Q: What does ML-hybrid DFT (HSE06) give for O on Cl's site in AuCl (I41/amd) (remark: further charges may be stable)?
A: The transition level ε(−/0) measured from the VBM is 0.96 eV.

Task: estimate the ML-hybrid DFT (HSE06) result for a N substitutional on Te in monoclinic As2Te3 (#12) (remark: further charges may be stable).
Answer: transition level ε(−/0) measured from the VBM 0.02 eV

Q: What does ML-hybrid DFT (HSE06) give for O on Sb's site in ZrRhSb (F-43m) (remark: further charges may be stable)?
A: The transition level ε(−/0) measured from the VBM is 0.61 eV.

Task: estimate the ML-DD-RSH-CAM result for the O self-interstitial in monoclinic SrAl4O7 (#15) (remark: further charges may be stable).
Answer: transition level ε(−/0) measured from the VBM 4.21 eV